# ML estimates (not calculations)

ML-r2SCAN+rVV10 run on Fm-3m Li2S(111) on Fm-3m Cu(100), fit 3 (remark: this method failed a lab check) finished: work of separation = 0.92 J/m²
ML-r2SCAN+rVV10 run on Pm3̄m SrTiO₃ (100) on top of Fm3̄m TiC (100) (remark: this method failed a lab check) finished: work of separation = 1.85 J/m²